Neural-network predictions for materials that may not exist (not calculations):

According to ML-r2SCAN+U and HSE06, Ga2S3 in P1 has a size of hydrostatic d of 2.9 pC/N.